Predictions of a model fitted to DFT for real and hypothetical materials:

the Al$_{0.125}$Ga$_{0.875}$As$_{0.375}$Sb$_{0.625}$/In$_{0.375}$Al$_{0.625}$As$_{0.75}$P$_{0.25}$ heterojunction grown on GaAs(110) was studied in ML-HSE06 + SOC, where its estimated energy gap of Al$_{0.125}$Ga$_{0.875}$As$_{0.375}$Sb$_{0.625}$ equals 0.63 eV. the Ga$_{0.4375}$In$_{0.5625}$P/Ge$_{0.25}$Si$_{0.75}$ heterojunction grown on In$_{0.0625}$Ga$_{0.9375}$As(001) was studied in ML-HSE06 + SOC, where its estimated energy gap of In$_{0.5625}$Ga$_{0.4375}$P equals 1.80 eV. the GaP$_{0.8125}$As$_{0.1875}$/In$_{0.375}$Al$_{0.625}$As$_{0.375}$P$_{0.625}$ heterojunction grown on AlP(001) was studied in ML-HSE06 + SOC, where its estimated energy gap of GaAs$_{0.1875}$P$_{0.8125}$ equals 2.13 eV. Within ML-HSE06 + SOC, the InAs/In$_{0.1875}$Al$_{0.8125}$As$_{0.9375}$Sb$_{0.0625}$ heterojunction grown on GaSb(001) is found to have an estimated energy gap of InAs of 0.260 eV.